crystal	symmetry	system	theory	remark	result
monoclinic AlTa$_{3}$O$_{9}$	C2/c	hydrogen in an interstitial position ($\mathrm{H_{i}}$)	ML-HSE06	further charges may be stable	trap level E$_{t}$ − E$_{v}$ (0/+) 4.35 eV
Ti2TaAl5	I4/mmm	-	ML-r2SCAN	-	bulk modulus 130 GPa
tetragonal Ba$_{2}$Cd	I4/mmm	-	ML-r2SCAN+rVV10	-	G 9.4 GPa
Li3In3NiGe4Pd	C2/m	-	ML-r2SCAN	-	intraband plasma frequency 4.53 eV
interface between Sn (100) and Ta$_{2}$Si (101)	-	-	ML-r2SCAN+rVV10	this method failed a lab check	ideal work of separation (W$_{sep}$) 2.52 J m-2
PbAs$_{2}$Te$_{4}$ (2L)	-	-	ML-r2SCAN+rVV10	this method failed a lab check	interfacial work of separation 0.342 J m-2
triclinic KNiH$_{9}$C$_{2}$O$_{10}$	P$\bar{1}$	-	ML-HSE06	-	estimated band gap 5.87 eV
film of ThP (100) (Fm$\bar{3}$m) on Rb$_{2}$O (100) (Fm$\bar{3}$m)	-	-	ML-r2SCAN+rVV10	this method failed a lab check	separation work 0.31 J m-2
tetragonal Nd$_{2}$MoO$_{6}$(116)	I4$_{1}$/acd	-	ML-r2SCAN+rVV10	4f levels left out	IP 6.32 eV
orthorhombic TeInAsSb$_{3}$	Pnma	-	ML-r2SCAN+rVV10	-	formation enthalpy -0.07 eV atom⁻¹
orthorhombic Sc$_{2}$Ir$_{3}$Pt$_{3}$(111)	Pmmm	-	ML-r2SCAN	-	surface energy σ 2.37 J m-2
amorphous N oxide	-	-	ML-r2SCAN with HSE06's shift	a learned potential made the glass; this method failed a lab check	estimated Tauc optical gap 4.33 eV
ScPt$_{3}$ (110) (Pm$\bar{3}$m) contact on Ar (111) (Fm$\bar{3}$m)	-	-	ML-r2SCAN+rVV10 with HSE06 band edges	this method failed a lab check	electron injection barrier 3.34 eV
NaLiAl2Te4	Pc	-	ML-HSE06	-	estimated band gap 3.16 eV
orthorhombic Th$_{5}$AsP$_{4}$	Immm	-	ML-r2SCAN	-	G 57 GPa
Rb2Ti7GaC26	Aem2	-	ML-r2SCAN	-	estimated band gap 0.00 eV